Surrogate-model predictions

Compound  Theory  Remark  Work of separation [J/m^2]
orthorhombic Ca2Ge(011)/cubic BaZrO3(110) junction  surrogate r2SCAN+rVV10  -  1
Fm-3m Co2FeAl(111) on Pm-3m LaSn3(100)  surrogate r2SCAN+rVV10  -  3.3
I4/mcm Mo5Si3(110) on I4/mcm TiSb2(110)  surrogate r2SCAN+rVV10  -  2.6
Os(0001)/Sr-terminated SrMoO3(001) interface  surrogate r2SCAN+rVV10  this method has passed no lab check, and failed one on pairs that react  1.4
tetragonal Zr3Si(100)/cubic GaP(100) junction  surrogate r2SCAN+rVV10  this method failed a lab check: work of separation  3.8
monoclinic Te2O5(100)/ilmenite-type CaSnO3(0001) junction  surrogate r2SCAN+rVV10  -  0.9
monoclinic Ga4GeO8(001)/tetragonal Ba2ZnN2(001) junction  surrogate r2SCAN+rVV10  -  1.1
rhombohedral Fe2O3(0001)/rhombohedral SbI3(0001) junction  surrogate r2SCAN+rVV10  -  0.4
Pnma Pt2Ge3(100) on P4/mbm Ta3B2(100)  surrogate r2SCAN+rVV10  -  5.9
Pu2C3-type Y2C3(110)/Nowotny–Juza LiZnP(110) junction  surrogate r2SCAN+rVV10  this method failed a lab check: work of separation  1.8
Fm-3m GeTe(100) on P-3m1 MgCl2(0001)  surrogate r2SCAN+rVV10  -  0.2
hexagonal Ru7B3(10-10)/A15 W(100) junction  surrogate r2SCAN+rVV10  -  5.7
hexagonal MoTe2(0001)/cubic ZrO2(111) junction  surrogate r2SCAN+rVV10  -  0.5
orthorhombic HfSi2(010)/cubic LaRu2(110) junction  surrogate r2SCAN+rVV10  -  4.8
Pm-3m YZn(110) on Fm-3m Ni(100)  surrogate r2SCAN+rVV10  -  3.9
orthorhombic CoB(001)/cubic ZrC(100) junction  surrogate r2SCAN+rVV10  -  3.2